Estimates for ideal, clean interfaces

With ML-r²SCAN+rVV10, we obtain for TaIr$_{3}$(111)/Mn$_{2}$Au(001) an ideal work of separation (W$_{sep}$) of 4.11 J/m2.